Fm-3m Al(111) on C2/m Ni3Sn4(100) was studied in ML-r²SCAN+rVV10 (remark: this method failed a lab check), where its interfacial work of separation equals 2.9 J/m^2.
NdSb (100) [Fm-3m] on Ca3PN (100) [Pm-3m], lattice match 3 was studied in ML-r²SCAN+rVV10 (remark: this method failed a lab check), where its interfacial work of separation equals 1.0 J/m^2.
Ba2CaWO6 (001) [I4/m] on RbGeI3 (100) [Pm-3m] was studied in ML-r²SCAN+rVV10 (remark: this method failed a lab check), where its interfacial work of separation equals 0.8 J/m^2.
Within ML-r²SCAN+rVV10, KNO3 (11-20) [R3m] on GdTaO4 (001) [P2/c] (remark: this method failed a lab check) is found to have an interfacial work of separation of 0.7 J/m^2.
Pm (0001) [P63/mmc] on Cr (111) [Im-3m] was studied in ML-r²SCAN+rVV10 (remark: this method failed a lab check), where its interfacial work of separation equals 3.1 J/m^2.
MgF2 (100) [P42/mnm] on Ca2Ga2O5 (010) [Ima2] was studied in ML-r²SCAN+rVV10 (remark: this method failed a lab check), where its interfacial work of separation equals 1.5 J/m^2.
Within ML-r²SCAN+rVV10, Sr3P4 (110) [Fdd2] on TiC (100) [Fm-3m] (remark: this method failed a lab check) is found to have an interfacial work of separation of 1.0 J/m^2.
CoPt (001) [P4/mmm] on InP (111)B [F-43m], lattice match 2 was studied in ML-r²SCAN+rVV10 (remark: this method failed a lab check), where its interfacial work of separation equals 3.1 J/m^2.
Sr2PdO3 (001) [Immm] on PbZrO3 (001) [Pbam], lattice match 2 was studied in ML-r²SCAN+rVV10 (remark: this method failed a lab check), where its interfacial work of separation equals 2.0 J/m^2.
Within ML-r²SCAN+rVV10, P63mc CdS(10-10) on C2221 BaNb2O6(010) (remark: this method failed a lab check) is found to have an interfacial work of separation of 0.6 J/m^2.
Within ML-r²SCAN+rVV10, TaRu (111) [P4/mmm] on Si (100) [Fd-3m], lattice match 3 (remark: this method failed a lab check) is found to have an interfacial work of separation of 4.1 J/m^2.
RuO2 (100) [P42/mnm] on CaMg2N2 (0001) [P-3m1] was studied in ML-r²SCAN+rVV10 (remark: this method failed a lab check), where its interfacial work of separation equals 1.5 J/m^2.